Predictions of a model fitted to DFT (not first-principles results)

[ML-r²SCAN] a-Mg–Si–Sc–O (20.8 at.% Mg, 12.9 at.% Si, 7.9 at.% Sc and 58.4 at.% O) (remark: a learned potential made the glass): estimated gap with tail states = 4.23 eV
[ML-r²SCAN] a-Ti–La–Si–Ta–O (22.9 at.% Ti, 6.8 at.% La, 2.4 at.% Si, 2 at.% Ta and 65.9 at.% O) (remark: a learned potential made the glass): estimated gap with tail states = 3.09 eV
[ML-r²SCAN] a-Si–Mg–Ti–La–O–N (17 at.% Si, 9.9 at.% Mg, 7.9 at.% Ti, 4.7 at.% La, 47.8 at.% O and 12.7 at.% N) (remark: a learned potential made the glass): estimated gap with tail states = 2.47 eV
[ML-r²SCAN] a-Si–Al–Sc–Y–O–N (17.2 at.% Si, 10.1 at.% Al, 6 at.% Sc, 4.1 at.% Y, 58.9 at.% O and 3.8 at.% N) (remark: a learned potential made the glass): estimated gap with tail states = 3.90 eV
[ML-HSE06] a-Si–Ti–Y–O (14.7 at.% Si, 10.8 at.% Ti, 9.4 at.% Y and 65.1 at.% O) (remark: a learned potential made the glass): estimated gap with tail states = 4.57 eV
[ML-HSE06] GaGeSb metallic glass (atomic ratio Ga:Ge:Sb = 71:17:12) (remark: a learned potential made the glass): estimated gap without tail states = 1.69 eV
[ML-r²SCAN+D3] a-GeSiTe (atomic ratio Ge:Si:Te = 6:9:85) (remark: a learned potential made the glass): estimated gap without tail states = 0.97 eV
[ML-r²SCAN] amorphous Si89Y11 oxynitride with 14% N (remark: a learned potential made the glass): estimated gap with tail states = 3.91 eV
[ML-r²SCAN+D3] a-PoSb (atomic ratio Po:Sb = 52:48) (remark: a learned potential made the glass): estimated gap without tail states = 0.99 eV
[ML-HSE06] amorphous Si63Sc31La6 oxide (remark: a learned potential made the glass): estimated gap with tail states = 5.67 eV
[ML-HSE06] a-GaAsTe (atomic ratio Ga:As:Te = 22:33:45) (remark: a learned potential made the glass): estimated gap without tail states = 1.52 eV
[ML-HSE06] amorphous Si60Al32Ti8 oxynitride with 14% N (remark: a learned potential made the glass): estimated gap with tail states = 3.67 eV
[ML-r²SCAN] a-Si–Sc–O–N (33.5 at.% Si, 1.4 at.% Sc, 57.3 at.% O and 7.8 at.% N) (remark: a learned potential made the glass): estimated gap with tail states = 3.86 eV
[ML-r²SCAN+D3] a-AsSbSeS (atomic ratio As:Sb:Se:S = 8:8:11:73) (remark: a learned potential made the glass): estimated gap without tail states = 1.86 eV
[ML-HSE06] a-Si–Ta–Mg–O–N (29.8 at.% Si, 4.3 at.% Ta, 1.8 at.% Mg, 48.1 at.% O and 16 at.% N) (remark: a learned potential made the glass): estimated gap with tail states = 3.65 eV
[ML-HSE06] amorphous Si58Y33Sc9 oxynitride with 21% N (remark: a learned potential made the glass): estimated gap with tail states = 4.65 eV
[ML-r²SCAN] a-Si–Y–Sc–Al–O (18.5 at.% Si, 12 at.% Y, 4 at.% Sc, 1.8 at.% Al and 63.7 at.% O) (remark: a learned potential made the glass): estimated gap with tail states = 4.60 eV
[ML-HSE06] amorphous Si49La33Mg18 oxide (remark: a learned potential made the glass): estimated gap with tail states = 5.70 eV
[ML-HSE06] a-GeAsSe (atomic ratio Ge:As:Se = 19:23:58) (remark: a learned potential made the glass): estimated gap without tail states = 2.22 eV
[ML-HSE06] amorphous Si79Ti14Sr7 oxynitride with 21% N (remark: a learned potential made the glass): estimated gap with tail states = 3.38 eV
[ML-r²SCAN] a-Si–La–O–N (32.2 at.% Si, 3.6 at.% La, 53.3 at.% O and 10.9 at.% N) (remark: a learned potential made the glass): estimated gap with tail states = 3.60 eV
[ML-HSE06] a-Mg–La–Sc–O (40.4 at.% Mg, 4.8 at.% La, 2.9 at.% Sc and 51.9 at.% O) (remark: a learned potential made the glass): estimated gap with tail states = 4.51 eV
[ML-r²SCAN] a-Si–Y–Ta–O (15.6 at.% Si, 11.2 at.% Y, 7.1 at.% Ta and 66 at.% O) (remark: a learned potential made the glass): estimated gap with tail states = 4.12 eV
[ML-r²SCAN+D3] a-AlGeTeSe (atomic ratio Al:Ge:Te:Se = 16:26:20:38) (remark: a learned potential made the glass): estimated gap without tail states = 1.51 eV